Neural-network predictions for known or invented materials (not first-principles results):

compound & symmetry & system & method & remark & trap level Et − Ev (1−/0) [eV] \\
\hline
tetragonal TlCuMnSe2 & I-4m2 & substitutional molybdenum impurity at the copper site (MoCu) & ML-r²SCAN+rVV10 with HSE06 band edges & further charges may be stable & 1.38 \\
monoclinic AgZnInTe3 & Cm & missing silver atom (VAg) & ML-HSE06 & further charges may be stable & 0.04 \\
orthorhombic KSr4SiS4 & Pban & missing silicon atom (VSi) & ML-r²SCAN with HSE06 band edges & further charges may be stable & 1.42 \\
orthorhombic Ge2(SN2)N2 & Aea2 & substitutional gallium impurity at the germanium site (GaGe) & ML-HSE06 & further charges may be stable & 0.77 \\
rhombohedral Sr2O(CN2) & R-3m & substitutional lithium impurity at the strontium site (LiSr) & ML-r²SCAN with HSE06 band edges & further charges may be stable & 1.06 \\
Ba2MgC6O6N6 & R-3 & K on Ba's site & ML-r²SCAN with HSE06 band edges & further charges may be stable & 1.19 \\
double perovskite Sr2YSbO6 & - & substitutional tin impurity at the antimony site (SnSb) & ML-r²SCAN with HSE06 band edges & further charges may be stable & 1.19 \\
monoclinic Ca4Ta2O9 & P2_1/c & substitutional tungsten impurity at the tantalum site (WTa) & ML-HSE06 & further charges may be stable & 4.59 \\
monoclinic Mg2HfO4 & C2/m & substitutional niobium impurity at the hafnium site (NbHf) & ML-r²SCAN with HSE06 band edges & further charges may be stable & 4.92 \\
monoclinic ZrSnSi2O7 & C2 & missing oxygen atom (VO) & ML-r²SCAN with HSE06 band edges & further charges may be stable & 2.62 \\
HfSiS4 & I41/amd & Au on Hf's site & ML-r²SCAN with HSE06 band edges & further charges may be stable & 0.88 \\
monoclinic SiSeS & P2_1/c & substitutional arsenic impurity at the selenium site (AsSe) & ML-DD-RSH-CAM & further charges may be stable & 2.36 \\
SrMnGeO5 & C2/m & O vacancy & ML-HSE06 & further charges may be stable & 2.67 \\
trigonal ScGeTe3 & P-31m & missing scandium atom (VSc) & ML-HSE06 & further charges may be stable & 0.52 \\
monoclinic YWN3 & C2/c & interstitial hydrogen (H(i)) & ML-DD-RSH-CAM & further charges may be stable & 3.33 \\
monoclinic ScAl7Ga2O16 & C2/m & substitutional strontium impurity at the oxygen site (SrO) & ML-HSE06 & further charges may be stable & 3.71 \\